Machine-learning estimates, not calculations

At the ML-estimated r2SCAN+rVV10 level, a rutile RuO<sub>2</sub> (110)/cubic Ir (100) stack shows a work of separation of 2.63 J/m².
According to ML-estimated r2SCAN+rVV10, a cubic Sr<sub>3</sub>SnO (110)/orthorhombic Ba<sub>2</sub>ZnSb<sub>2</sub> (010) stack (remark: this method failed a lab check: work of separation) has a work of separation of 0.59 J/m².
According to ML-estimated r2SCAN+rVV10, a tetragonal FeF<sub>2</sub> (001)/cubic CaTe (100) stack has a work of separation of 1.42 J/m².
According to ML-estimated r2SCAN+rVV10, an orthorhombic Ir<sub>2</sub>Si (001)/hexagonal Ho (0001) stack has a work of separation of 4.5 J/m².
At the ML-estimated r2SCAN+rVV10 level, F-43m BN(100) on Fm-3m Na2Te(111) shows a work of separation of 0.64 J/m².
According to ML-estimated r2SCAN+rVV10, a cubic Cs<sub>2</sub>TeBr<sub>6</sub> (111)/cubic Li<sub>2</sub>S (111) stack has a work of separation of 0.25 J/m².
According to ML-estimated r2SCAN+rVV10, a cubic ScS (100)/cubic TiRu (100) stack has a work of separation of 2.71 J/m².
According to ML-estimated r2SCAN+rVV10, C2/m CoGe(100) on P4/nmm CuMnAs(100) has a work of separation of 2.56 J/m².